Estimates, from a fitted model

Parameter used for Ba0.1Pb0.9O — ML-estimated highest phonon frequency: 15 THz